These calculated values have been blurred a little, so none is exact

Q: What does approximate HSE06 give for an extra, interstitial O atom next to an O atom at an interstitial site in m-HfO2?
A: The binding energy (positive if they attract) (O_i(0) + O_i(+1) → O_i–O_i(+1)) is 0.31 eV.

Task: estimate the approximate HSE06 result for a single Zn atom replacing Al in the first coordination shell of Hf substituting for Al in α-Al2O3 (R-3c) (remark: Hf_Al–Zn_Al(-2) is lower with its parts further apart; some electrons of Hf_Al(-2) may be the host's own).
Answer: equilibrium binding energy at the conduction band's bottom -0.01 eV